Calculated results with some random noise added

When substitutional N on the O site in the first coordination shell of one B atom in place of a host Si atom in α-quartz SiO2 is calculated with approximate HSE06 (remark: B_Si–N_O(+3) may not be converged; B_Si–N_O(+2) has rearranged away from the named sites; the host may rearrange around B_Si–N_O(+2); the host may rearrange around B_Si–N_O(+3)), the +3/+2 ionization level above the VBM is -0.2 eV.